Calculated results with some random noise added

crystal; space group; case; theory; remark; transition level above valence band (+4/+3) [eV]
monoclinic HfO2; P21/c; Nb at a site normally held by Hf in the first coordination shell of an extra N atom between lattice sites; approximate HSE06; Nb_Hf–N_i can rearrange into a lower defect; 0.76